Estimated by a model fitted to DFT

ML-estimated r2SCAN+rVV10 run on tetragonal Ta4N5(001)/rock-salt PaN(100) finished: work per unit area to separate the interface into two free surfaces = 3.11 J/m²
ML-estimated r2SCAN+rVV10 run on P63/mmc RhTe(10-10) on Im-3m Fe(100) finished: work per unit area to separate the interface into two free surfaces = 2.04 J/m²
ML-estimated r2SCAN+rVV10 run on WC-type MoP(10-10)/cubic RhSi(100) finished: work per unit area to separate the interface into two free surfaces = 2.51 J/m²
ML-estimated r2SCAN+rVV10 run on orthorhombic Ag2SO4(011)/rhombohedral BaTiO3(11-20) finished: work per unit area to separate the interface into two free surfaces = 1.33 J/m²
ML-estimated r2SCAN+rVV10 run on Fm-3m LaTe(100) on Im-3m K(100) finished: work per unit area to separate the interface into two free surfaces = 0.31 J/m²
ML-estimated r2SCAN+rVV10 run on rock-salt PaAs(100)/hexagonal Hf(10-11) finished: work per unit area to separate the interface into two free surfaces = 2.74 J/m²
ML-estimated r2SCAN+rVV10 run on cubic InAs(100)/tetragonal AgAlSe2(101) finished: work per unit area to separate the interface into two free surfaces = 0.87 J/m²
ML-estimated r2SCAN+rVV10 run on C2/m TaSb2(20-1) on P212121 BaSiO3(001) (remark: this method failed a lab check: work of separation) finished: work per unit area to separate the interface into two free surfaces = 0.4 J/m²
ML-estimated r2SCAN+rVV10 run on β-Mo2N(001)/delafossite PtCoO2(01-12) finished: work per unit area to separate the interface into two free surfaces = 2.76 J/m²
ML-estimated r2SCAN+rVV10 run on hexagonal TaS2(0001)/tetragonal CdSnAs2(110) (remark: this method failed a lab check: work of separation) finished: work per unit area to separate the interface into two free surfaces = 0.38 J/m²
ML-estimated r2SCAN+rVV10 run on D03 Fe3Si(110)/B2 TbMg(110) finished: work per unit area to separate the interface into two free surfaces = 2.75 J/m²
ML-estimated r2SCAN+rVV10 run on tetragonal Sn(110)/cubic LaSb(100) finished: work per unit area to separate the interface into two free surfaces = 0.99 J/m²
ML-estimated r2SCAN+rVV10 run on orthorhombic Nb2C(201)/cubic Ar(110) (remark: this method failed a lab check: work of separation) finished: work per unit area to separate the interface into two free surfaces = 0.19 J/m²
ML-estimated r2SCAN+rVV10 run on cubic SrN2O6(100)/tetragonal Zn3P2(001) finished: work per unit area to separate the interface into two free surfaces = 0.53 J/m²
ML-estimated r2SCAN+rVV10 run on WC-type ZrTe(11-20)/trigonal CaMg2As2(10-11) (remark: this method failed a lab check: work of separation) finished: work per unit area to separate the interface into two free surfaces = 0.83 J/m²
ML-estimated r2SCAN+rVV10 run on Fdd2 Au2O3(010) on P21/c TaON(111) finished: work per unit area to separate the interface into two free surfaces = 1.89 J/m²
ML-estimated r2SCAN+rVV10 run on tetragonal NbAs(001)/tetragonal ThOTe(001) (remark: this method failed a lab check: work of separation) finished: work per unit area to separate the interface into two free surfaces = 1.68 J/m²
ML-estimated r2SCAN+rVV10 run on cubic ScB12(111)/hexagonal ScB2(10-11) finished: work per unit area to separate the interface into two free surfaces = 4.39 J/m²
ML-estimated r2SCAN+rVV10 run on cubic BeSe(110)/cubic MgTe2(110) finished: work per unit area to separate the interface into two free surfaces = 0.34 J/m²
ML-estimated r2SCAN+rVV10 run on tetragonal MoO2(101)/trigonal BaZnO2(0001) (remark: this method failed a lab check: work of separation) finished: work per unit area to separate the interface into two free surfaces = 1.66 J/m²
ML-estimated r2SCAN+rVV10 run on tetragonal Sn(101)/trigonal Ta2C(01-11) finished: work per unit area to separate the interface into two free surfaces = 2.36 J/m²
ML-estimated r2SCAN+rVV10 run on Ca(111)/BaWO4(101) (scheelite type) stack (remark: this method failed a lab check: a work of adhesion's change between two substrates) finished: reversible work per unit area to separate the interface into two free surfaces = 0.77 J/m²
ML-estimated r2SCAN+rVV10 run on hexagonal Tb(0001)/C49 ZrSi2(010) finished: work per unit area to separate the interface into two free surfaces = 3.62 J/m²
ML-estimated r2SCAN+rVV10 run on rutile RuO2(110)/SiC(100) (F-43m) (remark: this method failed a lab check: work of separation) finished: work per unit area to separate the interface into two free surfaces = 4.64 J/m²
ML-estimated r2SCAN+rVV10 run on AlB2-type ThNi2(10-10)/L12 ScRh3(100) finished: work per unit area to separate the interface into two free surfaces = 5.11 J/m²
ML-estimated r2SCAN+rVV10 run on hexagonal Ta2GaC(0001)/B2 HoMg(100) finished: work per unit area to separate the interface into two free surfaces = 3.22 J/m²
ML-estimated r2SCAN+rVV10 run on hexagonal Ti(10-10)/tetragonal Zr5Te4(110) finished: work per unit area to separate the interface into two free surfaces = 2.29 J/m²
ML-estimated r2SCAN+rVV10 run on P213 CoSi(100) on Pm-3m BaZrO3(100) (remark: this method failed a lab check: work of separation) finished: work per unit area to separate the interface into two free surfaces = 1.97 J/m²
ML-estimated r2SCAN+rVV10 run on hcp Tl(0001)/hexagonal Hf5Ge3(10-11) finished: work per unit area to separate the interface into two free surfaces = 1.78 J/m²
ML-estimated r2SCAN+rVV10 run on R-3m PdCoO2(0001) on P6/mmm VB2(10-12) finished: work per unit area to separate the interface into two free surfaces = 4.91 J/m²
ML-estimated r2SCAN+rVV10 run on bcc W(110)/stannite Cu2CdSnTe4(101) (remark: this method failed a lab check: work of separation) finished: work per unit area to separate the interface into two free surfaces = 2.46 J/m²
ML-estimated r2SCAN+rVV10 run on P6/mmm LaGa2(10-11) on Pm-3m LaPd3(111) finished: work per unit area to separate the interface into two free surfaces = 2.12 J/m²